Surrogate-model predictions

## orthorhombic ZrGeTe4(010)/orthorhombic GeSe(001) junction
ML-predicted r2SCAN+rVV10 results
work of separation: 0.2 J m⁻²

## hexagonal Hf5Ge3(0001)/rhombohedral RbErS2(0001) junction
ML-predicted r2SCAN+rVV10 results
remark: this method failed a lab check: work of separation
work of separation: 0.78 J m⁻²

## tetragonal TiGa3(001)/orthorhombic CuSbS2(001) junction
ML-predicted r2SCAN+rVV10 results
remark: this method failed a lab check: work of separation
work of separation: 1.55 J m⁻²

## body-centered cubic Mo(100)/tetragonal BiOBr(001) junction
ML-predicted r2SCAN+rVV10 results
remark: this method failed a lab check: work of separation
work of separation: 0.78 J m⁻²